| Compound | Space group | Theory | Remark | Result |
|---|---|---|---|---|
| amorphous Si50Ti39La11 oxide | - | ML-HSE06 | a learned potential made the glass | predicted gap with tail states 4.56 eV |
| In0.1875Ga0.8125As0.8125Sb0.1875/GaAs0.625Sb0.375 on GaAs(001) | - | ML-HSE06 + spin-orbit coupling | this method failed a lab check | hole barrier from the first layer into the second -0.17 eV |
| interface of β-AlGa₀.₇₅In₀.₂₅O₃ with β-Ga₁.₇₅In₀.₂₅O₃, strained to β-Al₀.₇₅In₀.₂₅GaO₃ (010) | - | an ML model of a dielectric-dependent hybrid + spin-orbit coupling | this method failed a lab check | hole barrier from the first layer into the second -0.05 eV |
| MoBO₃ | C2/c, No. 15 | ML-r2SCAN+U and HSE06 | - | static dielectric constant 7.8 |